Estimates, from a fitted model

# ML-estimated volume per atom [Å³ per atom]; ML-estimated Young's modulus [GPa]; ML-estimated thermal conductivity [W m⁻¹ K⁻¹]; ML-estimated Debye characteristic temperature [kelvins]
CaP3SO9 (P2_1/c, no. 14) = 14.51 52 2.15 387
CdClF = 17.98 52 1.95 239
Li2Sc2GaBi8F35 = 14.10 57 0.79 267
ScGaCuO4 (R-3m, no. 166) = 11.04 169 6.2 499
Sr2Si2PdO8 = 13.83 115 3.05 434
R3m Ag3AsO3 = 14.90 33.4 0.68 175
Mo0.85Cr0.15O3 = 13.57 78 3.60 369
Y3AgAs2S2 = 22.7 94 1.63 290
Dy2Hf3Si4 = 19.05 192 15.1 361
Tb3Rh3Al2C = 17.85 117 14.1 271
K2LaNb2FO7 = 15.35 111 1.49 382
La3InCo0.83Zn0.17S7 (P6_3, no. 173) = 23.2 68 1.14 260
Ca6Co3Ge6O5 = 17.48 106 9.4 356
Ba7Ni12B12 = 16.51 109 10.1 329
Fe3IrN = 11.32 235 10.3 347
H14ZnC4O2Br4N2 = 12.33 15.1 1.11 217
Ba3DyB3O9 = 14.17 95 1.77 361
EuAl4Ge2Rh = 19.16 123 12.3 339
Cs1.56Ni0.7Ti7.3O16 = 12.71 161 1.88 505
Zn3Fe4PdW2 = 13.51 199 11.7 339
TbMn9Fe4Ge6 = 13.89 184 4.10 420
HfRb4S4 = 33.8 20.2 0.80 158
GeB5NO11 = 12.10 72 3.67 489
Al3B4Bi4Na3O18 = 11.66 117 1.91 415